Machine-learning estimates, not calculations

ML-predicted HSE run on monoclinic zirconium dioxide, oxygen vacancy paired with a zinc-on-zirconium substitution (V_{O}–Zn_{Zr}) (remark: shallow levels aren't counted) finished: (0/+2) thermodynamic transition level below the conduction band edge = 4.32 eV
ML-HSE run on 4H-silicon carbide in P63mc, zinc-on-silicon substitution paired with a chlorine-on-carbon substitution (Zn_{Si}–Cl_{C}) finished: complex binding energy for (Cl_{C}–Zn_{Si})′ formed from Cl_{C}^• + Zn_{Si}′′ (> 0 is attractive) = 2.58 eV
ML-r²SCAN run on TaN in P-6m2, O migration by the vacancy mechanism, WC-type, on Ta's site, paired with a vacancy of Ta finished: migration barrier = 4.35 eV
ML-predicted r²SCAN run on zinc-blende gallium(III) phosphide, cobalt hopping between interstitial positions, q = +1 finished: migration barrier = 0.69 eV
ML-predicted r²SCAN run on wurtzite gallium(III) nitride, niobium hopping between interstitial positions, q = +3 finished: migration barrier = 1.63 eV
ML-estimated HSE run on HfO2 in Pca21, Mg on Hf's site next to W on Hf's site (remark: shallow levels aren't counted) finished: (−2/−1) thermodynamic transition level above the valence band edge = 3.9 eV
surrogate r²SCAN run on α-quartz silicon dioxide, lutetium hopping between interstitial positions, q = +3 finished: migration barrier = 0.67 eV
ML-predicted HSE run on theta-aluminum oxide, zirconium-on-aluminum substitution paired with a silicon-on-aluminum substitution (Zr_{Al}–Si_{Al}) (remark: shallow levels aren't counted) finished: (−2/−1) thermodynamic transition level above the valence band edge = 6.32 eV
ML-predicted HSE run on diamond cubic silicon in Fd-3m, interstitial copper atom paired with an interstitial chromium atom (Cu_{i}–Cr_{i}) finished: complex binding energy for Fermi energy at mid-gap (> 0 is attractive) = 0.12 eV
estimated HSE run on zinc-blende ZnSe in F-43m, P on Zn's site next to interstitial Cl finished: complex binding energy for (P_{Zn}–Cl_{i})^•• formed from P_{Zn}^• + Cl_{i}^• (> 0 is attractive) = 0.18 eV
estimated HSE run on cubic Y2O3 in Ia-3, W on Y's site next to interstitial Cu (remark: shallow levels aren't counted) finished: (0/+1) thermodynamic transition level above the valence band edge = 4.38 eV
surrogate HSE run on diamond-cubic germanium, interstitial vanadium atom paired with a germanium self-interstitial (remark: shallow levels aren't counted) finished: (0/+1) thermodynamic transition level above the valence band edge = 0.62 eV
ML-HSE run on zincite (zinc(II) oxide), interstitial cobalt atom paired with a phosphorus-on-zinc substitution (Co_{i}–P_{Zn}) (remark: shallow levels aren't counted) finished: (+1/+2) thermodynamic transition level above the valence band edge = 2.39 eV
ML-estimated HSE run on 2H-molybdenum disulphide, interstitial sodium atom paired with an interstitial copper atom (Na_{i}–Cu_{i}) (remark: shallow levels aren't counted) finished: (0/+1) thermodynamic transition level above the valence band edge = 0.87 eV
ML-estimated HSE run on anatase TiO2 in I41/amd, Al on Ti's site next to S on O's site finished: complex binding energy for (Al_{Ti}–S_{O})^••• formed from Al_{Ti}′ + S_{O}^•••• (> 0 is attractive) = 1.26 eV
ML-predicted HSE run on InGaZnO4 in P2/m, Sr on Zn's site next to a vacancy of In, an ordered alloy finished: complex binding energy for neutral pair from neutral constituents (> 0 is attractive) = 0.79 eV